| compound | symmetry | system | method | remark | result |
|---|---|---|---|---|---|
| CdMgSe2 | I-42d, #122 | temperature: 300 | ML-r2SCAN+rVV10 | - | mean lattice thermal conductivity with one isotope of each element at 300 K by the Boltzmann equation in r2SCAN 5.7 W/(m K) |
| ZrCoRu2B | P4/mmm | Ru migration by the vacancy mechanism, path: the easiest | ML-r2SCAN on a learned potential's paths | - | migration barrier 3.44 eV |
| CaRb3CsP | P4/nmm, #129 | (111) surface plane | ML-RPBE | - | adsorption energy of O by RPBE -1.03 eV |
| non-crystalline 69.1TeO2–23.5In2O3–4.9SiO2–2.5WO3 (mol%) | - | - | ML-r2SCAN with HSE06's shift | a learned potential made the glass; this method failed a lab check | estimated Tauc gap 3.64 eV |
| CaAg on top of β-Ga2O3(-201) | - | - | ML-r2SCAN with HSE06 band edges | this method failed a lab check | electron barrier -0.22 eV |
| non-crystalline Si58Te42 | - | - | ML-DFT-HSE06 | a learned potential made the glass | estimated gap without tail states 1.68 eV |
| PdO2 | C2/c | at 300 K | ML-DFT-r2SCAN | - | isotopically pure lattice thermal conductivity 74 W/(m K) |
| Al3WTi6 | P21/m, #11 | - | ML-DFT-r2SCAN | - | estimated band gap 0.00 eV |
| Mo3KCsO10 | P-1, #2 | - | ML-DFT-HSE06 | - | estimated band gap 4.75 eV |
| Cu2CdSnSe4 | I-42m | (102) surface | ML-DFT-r2SCAN | - | adsorption energy of H2O by r2SCAN -0.79 eV |
| PtNiV4S12 | C2 | - | ML-r2SCAN, quasi-harmonic to first order | - | mean linear thermal expansion at 300 K by r2SCAN 11.7 10⁻⁶/K |
| ZnPdF6(01-12)/AlN(10-10), lattice match 2 | - | - | ML-r2SCAN+rVV10 with HSE06 band edges | - | valence offset (film less substrate) -1.52 eV |
| Ca4Li3K4P17 | Cmc21, #36 | - | ML-DFT-r2SCAN | - | static permittivity 11.3 |
| Cd on top of ZnO(0001) | - | - | ML-DFT-r2SCAN | - | interface energy 0.69 J/m² |
| InO(OH) | Pmn21 | In on H's site, in the growth that favours it most | ML-r2SCAN+rVV10 with HSE06 band edges | further charges may be stable | formation energy with Fermi level in mid gap 0.64 eV |
| CaCO3(10−14) covered by Zr(0001) | - | - | ML-r2SCAN+rVV10 with HSE06 band edges | - | electron barrier 2.39 eV |
| ZnCdPbF6 | P-31c, #163 | (20-21) surface plane, from the bulk band edges | ML-DFT-r2SCAN | - | ionization potential 7.21 eV |
| MgBr2(0001)/Cu2HgSiTe4(001) interface | - | - | ML-r2SCAN+rVV10 | this method failed a lab check | work of separation 0.21 J/m² |
| Sr3Sb deposited on a-HfO2 | - | - | ML-DFT-r2SCAN | a learned potential made the glass | unrelaxed work of separation 2.55 J/m² |
| GaZn3Al2K3As6 | Cmme, #67 | - | ML-DFT-HSE06 | - | estimated band gap 1.34 eV |
| Hf2Au on top of GaP(100) | - | - | ML-r2SCAN with HSE06 band edges | this method failed a lab check | electron barrier 0.96 eV |
| non-crystalline Ge39S20Se23Te18 | - | - | ML-r2SCAN+rVV10 | a learned potential made the glass | density 4.34 g/cm³ |
| non-crystalline Sb40Se43S17 | - | - | ML-r2SCAN with HSE06's shift | a learned potential made the glass; this method failed a lab check | estimated Tauc gap 1.48 eV |
| WBa3O6 | Cc, #9 | neutral vacancy on the O sublattice (VO), O-rich limit | ML-DFT-r2SCAN | - | defect formation energy 5.60 eV |
| amorphous SiO2/HfO2 with a mixed-oxide dipole layer (75% Ti, 25% In) | - | - | ML-DFT-r2SCAN | a learned potential made the glass; this method failed a lab check; the HfO2 is largely crystalline | threshold shift -0.088 V |
| amorphous Sb19Ga13S68 | - | - | an ML model of a learned potential | - | density 3.51 g/cm³ |
| ErMg(110)/SrGd2O4(001) interface | - | - | ML-r2SCAN+rVV10 | this method failed a lab check | work of separation 1.57 J/m² |
| double perovskite WCaBa2O6 | Fm-3m, #225 | Ba-on-Ca antisite defect (BaCa), in the growth regime where the defect forms most readily | ML-r2SCAN with HSE06 band edges | further charges may be stable | formation energy with Fermi level in mid gap 1.81 eV |
| HgBaTe2 | Pa-3, #205 | - | ML-r2SCAN+rVV10 | without LO-TO splitting | top optical phonon 163 cm⁻¹ |
| BiCaKSF4 | P21/c, #14 | - | ML-GW (G0W0 from r2SCAN) | - | estimated band gap 4.12 eV |
| LaPd4Ga6 | P-6m2 | - | ML-DFT-r2SCAN | - | plasma frequency 4.95 eV |
| Sr0.5Pb0.5Zr0.5Hf0.5O3/BaZrO3 on Sr0.5Pb0.5Zr0.5Hf0.5O3(001) | - | - | an ML model of a dielectric-dependent hybrid + SOC | this method failed a lab check | electron barrier from the first layer into the second -0.18 eV |